Machine-learning estimates, not calculations

{"formula": "4H-SiC", "sg": "P63mc", "case": "F on Si's site next to interstitial Ni", "xc": "ML-predicted HSE06", "association energy for F_Si(-2) + Ni_i(-1) → F_Si–Ni_i(-3) [eV]": 2.62}
{"formula": "monoclinic HfO2", "sg": "P21/c", "case": "interstitial F next to interstitial Na", "xc": "estimated HSE06", "charge-conserving binding energy for F_i(-1) + Na_i(+1) → F_i–Na_i(0) [eV]": 0.67}